None of the values below was calculated or measured; each is a machine-learned estimate of what the named method would yield. Some random noise has been added.

With exchange and correlation described by surrogate r2SCAN, the interface segregation energy for As occupying one Ge site at the interface that Ge(110) forms with NbSi2 (remark: an idealized interface) is -1.6 eV.
Estimated segregation energy (minimum dopant energy over interface sites minus its energy within the semiconductor) for a single Sn atom replacing Si at the interface that Si(111) forms with Ru (remark: an idealized interface) (surrogate r2SCAN): about -0.29 eV.
For an interstitial C atom at the plane of contact between Y and Si(111) (remark: an idealized interface), surrogate r2SCAN gives the best-site segregation energy as -3.7 eV.
The dopant segregation energy (best interface site relative to the semiconductor interior, negative if the interface is preferred) that surrogate r2SCAN assigns to Be at a site normally held by Si at the plane of contact between amorphous Sc0.8Y0.2O1.5 and Si(001) (remark: an idealized interface; a learned potential made the glass) is -1.1 eV.
The table lists the surrogate r2SCAN segregation energy per atom (most stable interface position minus a position inside the semiconductor) for one Zn atom in place of a host Si atom at the interface that Si(001) forms with TaPt2 (remark: an idealized interface) as -1.6 eV.
